Estimates from a network trained on simulations (not calculations):

Y₆Zr₇As₃Se₆S₃O₂ (P1) was studied in ML-DFT-r2SCAN, where its E_form equals -1.97 eV per atom.
Within ML-DFT-r2SCAN, Sr₅SnGe₅ (R3m) is found to have an E_form of -0.66 eV per atom.
Mg₅CuAgPt (P6₃/mmc) was studied in ML-r2SCAN+U, where its E_form equals -0.36 eV per atom.
Within ML-r2SCAN+U, Ag₃Mo₂H₃O₉ (Im-3m) is found to have an E_form of -1.20 eV per atom.
Within ML-r2SCAN+rVV10, C₆H₇BrFN (P-1) is found to have an E_form of -0.22 eV per atom.
Within ML-DFT-r2SCAN, Sc₃Zr₇C₉ (R-3m) is found to have an E_form of -0.87 eV per atom.
Within ML-r2SCAN+U, Ba2FeOsSe2O4 (P1) is found to have an E_form of -1.87 eV per atom.
Within ML-DFT-r2SCAN, sodium yttrium oxide (NaYO₂) (R-3m) is found to have an E_form of -3.04 eV per atom.